# Output of a DFT surrogate for materials that may not exist

Sr₄InNbO₈ (space group Cmmm, No. 65), (100) slab, from the bulk band edges by ML-DFT (r2SCAN) → electron affinity χ 1.45 eV
Sc(IO₃)₃ (space group P6₃, No. 173), (101̄0) slab, from the bulk band edges by ML-hybrid DFT (HSE06) → electron affinity χ 3.90 eV
PtP₂ (space group C2/c, No. 15), (001) slab, from the bulk band edges by ML-DFT (r2SCAN) → electron affinity χ 4.46 eV
BaZrWN4 (space group P21/m), (21-1) surface, from the bulk band edges by ML-DFT (r2SCAN) → electron affinity χ 2.00 eV
Sr₂La₂MgW₂O₁₂ (space group R3̄, No. 148), (31̄2̄1) slab, from the bulk band edges by ML-DFT (r2SCAN) → electron affinity χ 2.90 eV
K₂NaLaTc₂O₁₀ (space group P4̄m2, No. 115), (110) slab, from the bulk band edges by ML-DFT (r2SCAN) → electron affinity χ 4.08 eV
Sc₂Se₂S (space group R3̄m, No. 166), (011̄2) slab, from the bulk band edges by ML-hybrid DFT (HSE06) → electron affinity χ 4.29 eV
AgHgScF₆ (space group P3̄1c, No. 163), (0001) slab, from the bulk band edges by ML-hybrid DFT (HSE06) → electron affinity χ 4.59 eV
BaAsF₅ (space group P1̄, No. 2), (110) slab, from the bulk band edges by ML-DFT (r2SCAN) → electron affinity χ 1.58 eV
YSb3O9 (space group P3), (10-10) surface, from the bulk band edges by ML-hybrid DFT (HSE06) → electron affinity χ 5.37 eV
W2TeSe3 (space group R3m), (11-20) surface, from the bulk band edges by ML-r2SCAN+rVV10 → electron affinity χ 4.07 eV
Ti₂Mn₂Co₂Bi₂S₉ (space group P2₁/m, No. 11), (001) slab, from the bulk band edges by ML-DFT (r2SCAN) → electron affinity χ 4.71 eV
BaCe₂MnS₅ (space group I4/mcm, No. 140), (114) slab, from the bulk band edges by ML-DFT (r2SCAN) → electron affinity χ 3.67 eV
BaGeO₃ (space group P1̄, No. 2), (010) slab, from the bulk band edges by ML-hybrid DFT (HSE06) → electron affinity χ 1.02 eV
SrCuV₂O₇ (space group Pnma, No. 62), (100) slab, from the bulk band edges by ML-hybrid DFT (HSE06) → electron affinity χ 4.43 eV
C7F12Li2Se11Te (space group P-1), (1-10) surface, from the bulk band edges by ML-hybrid DFT (HSE06) → electron affinity χ 3.89 eV
FeIn₂S₄ (space group P3̄m1, No. 164), (011̄8) slab, from the bulk band edges by ML-r2SCAN+rVV10 → electron affinity χ 4.30 eV
BaTiO₃ (space group R3̄c, No. 167), (101̄1) slab, from the bulk band edges by ML-hybrid DFT (HSE06) → electron affinity χ 2.62 eV
Nd₃Gd₃Nb₂O₁₄ (space group P1̄, No. 2), (211) slab, from the bulk band edges by ML-DFT (r2SCAN) (remark: 4f levels left out) → electron affinity χ 2.79 eV
Cu2O(SO4) (space group P43212), (103) surface, from the bulk band edges by ML-r2SCAN+U → electron affinity χ 5.77 eV
AgMn₂InSe₄ (space group I4̄2m, No. 121), (110) slab, from the bulk band edges by ML-hybrid DFT (HSE06) → electron affinity χ 4.41 eV
Cr₂BiGaS₆ (space group P2₁/m, No. 11), (100) slab, from the bulk band edges by ML-hybrid DFT (HSE06) → electron affinity χ 4.08 eV
Sr₂TlNbO₆ (space group P2₁/c, No. 14), (001) slab, from the bulk band edges by ML-DFT (r2SCAN) → electron affinity χ 2.36 eV
KMgBe₂(BO₃)₂F (space group P3̄1c, No. 163), (112̄0) slab, from the bulk band edges by ML-DFT (r2SCAN) → electron affinity χ 1.67 eV
CuMoF6 (space group P-1), (001) surface, from the bulk band edges by ML-hybrid DFT (HSE06) → electron affinity χ 6.02 eV
LiZn₂InS₄ (space group I4̄2m, No. 121), (001) slab, from the bulk band edges by ML-hybrid DFT (HSE06) → electron affinity χ 3.10 eV
C₆H₁₁NO₃S (space group C2, No. 5), (100) slab, from the bulk band edges by ML-hybrid DFT (HSE06) → electron affinity χ 0.64 eV
AgZnF3 (space group Cmcm), (130) surface, from the bulk band edges by ML-r2SCAN+U → electron affinity χ 4.60 eV
Ca10V3O12(PO4)3Br2 (space group Cc), (010) surface, from the bulk band edges by ML-DFT (r2SCAN) → electron affinity χ 2.56 eV
MnSnTeO6 (space group P-31c), (0001) surface, from the bulk band edges by ML-hybrid DFT (HSE06) → electron affinity χ 4.08 eV
PtGaNbO₆ (space group P4₂nm, No. 102), (110) slab, from the bulk band edges by ML-hybrid DFT (HSE06) → electron affinity χ 5.63 eV
KAlCr₂O₈ (space group C2/m, No. 12), (112̄) slab, from the bulk band edges by ML-DFT (r2SCAN) → electron affinity χ 5.56 eV